# Neural-network predictions for real and hypothetical materials

[ML-HSE06] YZrCoNiSb2 [R3m], V on Zr's site (remark: further charges may be stable): (0/−) defect level above the top of the valence band = 0.37 eV
[ML-r2SCAN] monoclinic Au17CaNa3Sr10 [Pm, #6]: shear modulus G = 17.8 GPa
[ML-r2SCAN+rVV10] melt-quenched amorphous 63.9La2O3-36.1SiO2 (mol%) (remark: a learned potential made the glass): formation energy per atom = -3.60 eV atom⁻¹
[ML-HSE06] melt-quenched amorphous Ge13S10Se39Te38 (remark: a learned potential made the glass): estimated band gap (tail states excluded) = 1.69 eV
[ML-r2SCAN with hybrid band edges] a-Ga0.8Zr0.2O0.97N0.42/Si (remark: a learned potential made the glass; this method failed a lab check): CBO (barrier for electrons) = -0.11 eV
[ML-r2SCAN] cubic CoPd3Si8 [Pm-3m, #221], Co and Pd on each other's sites, charge: 0: antisite pair formation energy (nearby sites) = -0.10 eV
[ML-r2SCAN] melt-quenched amorphous 42.9Al2O3-32.9SiO2-24.3SrO (mol%) (remark: a learned potential made the glass): formation energy per atom = -3.15 eV atom⁻¹
[ML-r2SCAN] melt-quenched amorphous 38.1Nb2O5-31.4P2O5-30.5BaO (mol%) (remark: a learned potential made the glass): static relative permittivity εr = 13.2
[ML-r2SCAN] monoclinic Se6Sn5 [C2/m, #12]: formation energy from the elements = -0.41 eV atom⁻¹
[ML-r2SCAN+rVV10] CsKCa2Cl6 [R3]: mh* = 9.6 m_e
[an ML model of a learned potential] melt-quenched amorphous Ge53As7Te40: dens. = 5.28 g/cm^3
[ML-r2SCAN+rVV10] trigonal InScTe2 [P3m1, #156], point defect Va(In)^{0}, In-rich chemical potentials: formation energy = -0.15 eV
[ML-r2SCAN] (001) tetragonal Ge2NY4 surface [I4/mmm, #139]: E_surf = 0.79 J/m²
[ML-r2SCAN+rVV10 with HSE06 band edges] orthorhombic STe4Zn5 [Imm2, #44], point defect Nd(Zn) (remark: further charges may be stable; 4f levels left out): (+/0) defect level above the top of the valence band = 1.79 eV
[ML-r2SCAN] CrNb on amorphous ZrO2 (remark: a learned potential made the glass; this method failed a lab check): effective metal work function = 3.91 eV
[ML-r2SCAN+rVV10] melt-quenched amorphous 75.4P2O5-24.6HfO2 (mol%) (remark: a learned potential made the glass): Young modulus = 60 GPa